Estimates from a network trained on simulations for real and hypothetical materials.

1. YMg4In2 (Cmmm): ML-r2SCAN free-carrier plasma frequency 5.10 eV
2. AuVO3 (P21/c): ML-HSE06 optical permittivity ε_opt 5.50
3. triclinic Ga2In2O8PbZn(011) slab (P-1, #2): ML-r2SCAN ionization energy 6.04 eV
4. orthorhombic S5Y2Zr (Pnma, #62): ML-r2SCAN E_form -2.19 eV/atom